- InGaAsP (R3m): ML-r2SCAN meta-GGA E_coh (SOC) 3.2 eV per atom
- Zr6ScSiSn2Ir5 (P2): ML-r2SCAN meta-GGA E_coh (SOC) 6.3 eV per atom
- Sr3SnN (Pm-3m): ML-r2SCAN+rVV10 E_coh (SOC) 3.6 eV per atom
- TaTi3Ge4 (Cmcm): ML-r2SCAN meta-GGA E_coh (SOC) 5.1 eV per atom
- Bi2TeS2 (R-3m): ML-r2SCAN+rVV10 E_coh (SOC) 2.7 eV per atom
- BaReO3 (C2/m): ML-r2SCAN meta-GGA E_coh (SOC) 5.9 eV per atom
- HfTi2In3 (P4/mmm): ML-r2SCAN meta-GGA E_coh (SOC) 3.9 eV per atom
- In3Si2Sb3P6Rh6W8 (P-1): ML-r2SCAN meta-GGA E_coh (SOC) 5.2 eV per atom
- Ag14SnSi (P-6m2): ML-r2SCAN meta-GGA E_coh (SOC) 3.0 eV per atom
- NbV2Mo3 (C2/m): ML-r2SCAN meta-GGA E_coh (SOC) 5.5 eV per atom
- Ta5Co4SnPt (F-43m): ML-r2SCAN meta-GGA E_coh (SOC) 6.2 eV per atom
- Zr3Al15In2Co2Ru3 (Pm-3m): ML-r2SCAN meta-GGA E_coh (SOC) 4.6 eV per atom